At the ML-r2SCAN+rVV10 level, the (001) surface of BaNdInO4 in P21/c shows a specific surface energy of 1.09 J/m2.
According to ML-r²SCAN, the (010) facet of Nd7ThRu8O24 in Pmm2, orthorhombic has a specific surface energy of 1.51 J/m2.
At the ML-r²SCAN level, the (100) facet of ScZr5C6 in C2/m, monoclinic shows a specific surface energy of 1.69 J/m2.
According to ML-r²SCAN, the (001) facet of Li11Te7As5 in P42mc, tetragonal has a specific surface energy of 0.24 J/m2.